Estimates for ideal, clean interfaces

tetragonal titanium trialuminide (001)/monoclinic titanium monoxide (20-1) interface | ML-predicted r²SCAN+rVV10 | work of separation 2.55 J/m²
Cmcm TiSi2(010) on Pm-3m ZrIr3(100) | ML-predicted r²SCAN+rVV10 | work of separation 5.47 J/m²